Read every value below as a machine-learned estimate of what the stated method would give, not as a calculation or measurement. Some random noise has been added.

For an extra scandium atom on the monolayer captured by a vacant W site in WSe2 monolayer, we find the ML-predicted DFT-HSE06 neutral binding energy (referenced to the two isolated neutral defects, positive if pairing is favoured) to be 5.5 eV.
[ML-predicted DFT-HSE06] The binding energy of the complex for neutral defects (energy cost of separating the pair) for the Ag-N pair (AgW–NSe) in 2H-WSe2 is about 0.4 eV.
For the pair binding energy (isolated defects minus complex) for neutral pair from neutral constituents of the (F_i–Hf_i) defect complex in rutile (titanium dioxide), ML-predicted DFT-HSE06 yields 3.9 eV.
The binding energy of the complex (> 0 is attractive) for neutral defects for a pair made of As substituting for O and Sn substituting for Ga in monoclinic gallia, according to ML-predicted DFT-HSE06, is 1.4 eV.
For Pt on Zn's site next to interstitial S in wurtzite ZnO (P63mc), the pairing energy (isolated defects minus complex) for neutral defects at the ML-predicted DFT-HSE06 level of theory is 3.8 eV.
For zirconium-site cadmium complexed with zirconium-site lanthanum in hafnium zirconate (No. 7, an ordered alloy), ML-predicted DFT-HSE06 gives the binding energy Eb for neutral defects (positive if bound) as -0.25 eV.
The ML-predicted DFT-HSE06 result for the E$_b$ (neutral pair from neutral constituents, positive = bound) of an interstitial ruthenium atom complexed with a phosphorus-for-nitrogen substitution in wurtzite GaN is 1.7 eV.
Note that the ML-predicted DFT-HSE06 binding energy of the complex (neutral pair from neutral constituents, positive if bound) for silver on the magnesium site complexed with chlorine on the oxygen site (Ag_Mg–Cl_O) in magnesium oxide (MgO) (Fm-3m, #225) is 5.4 eV.
Here the complex binding energy (neutral pair from neutral constituents, positive if bound) for the vacancy-W pair (V_O–W_i) in m-hafnia is given by ML-predicted DFT-HSE06 as 1.8 eV.
For the (Feᵢ + Sᵢ) complex in 2H-WSe₂ (P6₃/mmc, No. 194), ML-predicted DFT-HSE06 gives the Eb (neutral defects, isolated defects minus complex) as about 0.99 eV.
Estimated association energy (neutral pair from neutral constituents, energy released on pairing) for the nickel-sodium pair (Ni(i)–Na(i)) in B1 MgO (ML-predicted DFT-HSE06): 1.70 eV.
Using ML-predicted DFT-HSE06, we find that the E_b (neutral defects, isolated defects minus complex) for the Re-Na pair (Re_Zn–Na_Zn) in cubic ZnSe is about 2.58 eV.
